Surrogate-model predictions

Crystal & Space group & System & Method & Result \\
\hline
HfSiO4 & I41/amd & Se on O's site next to Y on Hf's site & ML-HSE & pairing energy ((Se$_{O}$–Y$_{Hf}$)$^{+2}$ formed from Se$_{O}^{+3}$ + Y$_{Hf}^{-1}$, positive means attraction) 1.41 eV \\
theta-Al$_2$O$_3$ & - & B-N pair (B$_{Al}$–N$_{O}$) & ML-predicted HSE & pairing energy ((B$_{Al}$–N$_{O}$)$^{0}$ formed from B$_{Al}^{0}$ + N$_{O}^{0}$, positive means attraction) 0.38 eV \\